Estimated by a model fitted to DFT

Task: estimate the ML-HSE06 result for carbon at an oxygen site next to an extra, interstitial copper atom in β-Ga2O3 (remark: shallow levels aren't counted).
Answer: +1/-1 ionization level above the VBM 3.11 eV

Q: What does surrogate HSE06 give for one Cu atom in an interstitial position adjacent to Cu at an interstitial site in quartz (SiO2) in P3221 (remark: shallow levels aren't counted)?
A: The position of the +2/0 level above the VBM is 4.11 eV.

Q: What does surrogate HSE06 give for beryllium substituting for hafnium paired with a manganese atom occupying a hafnium site in monoclinic HfO2 (remark: shallow levels aren't counted)?
A: The location of ε(+2/+1) above the valence band edge is 0.4 eV.

Task: estimate the estimated HSE06 result for a complex of a Zr_Ca substitution and a calcium vacancy in alpha-CaF2 (remark: shallow levels aren't counted).
Answer: transition level above valence band (+1/0) 1.2 eV

Q: What does ML-estimated HSE06 give for the Zr-on-Y substitution as a nearest neighbour of interstitial Fe in bixbyite Y2O3 (remark: shallow levels aren't counted)?
A: The +1/0 level relative to the VBM is 4.97 eV.

Task: estimate the ML-estimated HSE06 result for As on N's site next to Ga on Al's site in wurtzite AlN (remark: shallow levels aren't counted).
Answer: thermodynamic charge transition level (+3/+2) from the valence band 0.48 eV

Task: estimate the estimated HSE06 result for the first-neighbour pair formed by the C interstitial and O substituting for C in diamond (C) (remark: shallow levels aren't counted).
Answer: (0/-1) level measured from the valence band maximum 3.72 eV

Task: estimate the ML-estimated HSE06 result for a nearest-neighbor pair of a H interstitial and Zr at a Ga site in wurtzite GaN (remark: shallow levels aren't counted).
Answer: transition level above valence band (+2/0) 2.1 eV